According to ML-r2SCAN+rVV10, silver(111) bonded to lanthanum phosphate (010) (monazite type) has a separation between the metal and substrate slabs of 2.2 Å.
At the ML-r2SCAN+rVV10 level, Pb(111) on VN(110) (rock salt structure) shows a separation between the metal and substrate slabs of 2.3 Å.
According to ML-r2SCAN+rVV10, Cu(001) on SrSnO3(001) (orthorhombic perovskite structure) has a separation between the metal and substrate slabs of 1.4 Å.
According to ML-r2SCAN+rVV10, CuZn(110) bonded to MoSi-terminated trimolybdenum silicide (001) (A15 type) has a separation between the metal and substrate slabs of 1.9 Å.
At the ML-r2SCAN+rVV10 level, lead(111) bonded to Li-terminated lithium aluminate (101) (γ-LiAlO2 type) shows a separation between the metal and substrate slabs of 2.2 Å.
According to ML-r2SCAN+rVV10, osmium(0001) bonded to yttrium hexaboride (111) (calcium hexaboride type) has a separation between the metal and substrate slabs of 1.7 Å.
According to ML-r2SCAN+rVV10, lead(111) bonded to carbon(111) (diamond structure) has a separation between the metal and substrate slabs of 2.9 Å.
According to ML-r2SCAN+rVV10, palladium(111) bonded to potassium chloride (110) (rock salt type) has a separation between the metal and substrate slabs of 2.6 Å.
At the ML-r2SCAN+rVV10 level, CuAu(101) bonded to tantalum carbide (001) (rock salt type) shows a separation between the metal and substrate slabs of 2.4 Å.
According to ML-r2SCAN+rVV10, CuZn(110) bonded to platinum silicide (011) (MnP type) has a separation between the metal and substrate slabs of 1.8 Å.
According to ML-r2SCAN+rVV10, titanium(0001) bonded to Si-terminated pentatungsten trisilicide (110) (W5Si3 type) has a separation between the metal and substrate slabs of 1.7 Å.
According to ML-r2SCAN+rVV10, Mg(0001) on MoSi2(101) (molybdenum disilicide structure) has a separation between the metal and substrate slabs of 2.0 Å.
According to ML-r2SCAN+rVV10, hafnium(0001) bonded to rhodium silicide (001) (FeSi type) has a separation between the metal and substrate slabs of 2.0 Å.
At the ML-r2SCAN+rVV10 level, scandium(0001) bonded to tantalum pentoxide (111) (B-type pentoxide type) shows a separation between the metal and substrate slabs of 0.9 Å.
According to ML-r2SCAN+rVV10, TiAl(101) on SrF2(111) (fluorite structure) has a separation between the metal and substrate slabs of 2.0 Å.
At the ML-r2SCAN+rVV10 level, iridium(001) bonded to beryllium aluminate (101) (olivine type) shows a separation between the metal and substrate slabs of 1.5 Å.
According to ML-r2SCAN+rVV10, Pb(111) on MoSi-ended Mo3Si(001) (A15 structure) has a separation between the metal and substrate slabs of 2.1 Å.
At the ML-r2SCAN+rVV10 level, cadmium(0001) bonded to sodium tantalate (010) (orthorhombic perovskite type) shows a separation between the metal and substrate slabs of 2.6 Å.
According to ML-r2SCAN+rVV10, Na(110) on Si-ended W5Si3(110) (W5Si3 structure) has a separation between the metal and substrate slabs of 2.0 Å.
At the ML-r2SCAN+rVV10 level, indium(101) bonded to yttrium orthovanadate (100) (zircon type) shows a separation between the metal and substrate slabs of 2.4 Å.
At the ML-r2SCAN+rVV10 level, iridium(111) bonded to V-terminated vanadium diboride (0001) (aluminium diboride type) shows a separation between the metal and substrate slabs of 2.1 Å.
According to ML-r2SCAN+rVV10, sodium(110) bonded to aluminum fluoride (11−20) (rhombohedral trifluoride type) has a separation between the metal and substrate slabs of 1.6 Å.
At the ML-r2SCAN+rVV10 level, Sb(0001) on NbN(001) (rock salt structure) shows a separation between the metal and substrate slabs of 2.8 Å.
According to ML-r2SCAN+rVV10, nickel(111) bonded to TaN-terminated ditantalum nitride (11−21) (ε-Fe2N type) has a separation between the metal and substrate slabs of 2.0 Å.